{"formula": "Pt₅Ga₃ deposited on AlGaN₂(0001̄)", "xc": "ML-DFT (r2SCAN)", "specific interface energy γ_i [J/m²]": 1.6}
{"formula": "ScCu₂Ga deposited on 3C-SiC(001)", "xc": "ML-DFT (r2SCAN)", "specific interface energy γ_i [J/m²]": 1.4}
{"formula": "W deposited on BeTe(110)", "xc": "ML-DFT (r2SCAN)", "specific interface energy γ_i [J/m²]": 2.2}
{"formula": "VB deposited on AlGaN₂(0001)", "xc": "ML-DFT (r2SCAN)", "specific interface energy γ_i [J/m²]": 2.2}
{"formula": "VSb₂ deposited on GaSb(001)", "xc": "ML-DFT (r2SCAN)", "specific interface energy γ_i [J/m²]": 0.8}
{"formula": "TiS deposited on β-Ga₂O₃(100)", "xc": "ML-DFT (r2SCAN)", "specific interface energy γ_i [J/m²]": -2.0}
{"formula": "IrO2 on diamond(001)", "xc": "ML-DFT (r2SCAN)", "specific interface energy γ_i [J/m²]": 2.5}
{"formula": "ErAs on Si(001)", "xc": "ML-DFT (r2SCAN)", "specific interface energy γ_i [J/m²]": 1.3}
{"formula": "RhSn deposited on AlGaN₂(0001)", "xc": "ML-DFT (r2SCAN)", "specific interface energy γ_i [J/m²]": 1.8}
{"formula": "Co₂Si deposited on diamond(111)", "xc": "ML-DFT (r2SCAN)", "specific interface energy γ_i [J/m²]": 3.6}
{"formula": "TiPt₈ deposited on 4H-SiC(0001̄)", "xc": "ML-DFT (r2SCAN)", "specific interface energy γ_i [J/m²]": 0.1}
{"formula": "Nb3In on InGaP2(001)", "xc": "ML-DFT (r2SCAN)", "specific interface energy γ_i [J/m²]": -0.1}
{"formula": "NbS deposited on BeTe(110)", "xc": "ML-DFT (r2SCAN)", "specific interface energy γ_i [J/m²]": 0.0}
{"formula": "ErPt₃ deposited on CdS(0001̄)", "xc": "ML-DFT (r2SCAN)", "specific interface energy γ_i [J/m²]": 0.2}
{"formula": "ScSi deposited on GaN(101̄0)", "xc": "ML-DFT (r2SCAN)", "specific interface energy γ_i [J/m²]": 0.5}
{"formula": "GdB₆ deposited on AlAs(110)", "xc": "ML-DFT (r2SCAN)", "specific interface energy γ_i [J/m²]": 1.2}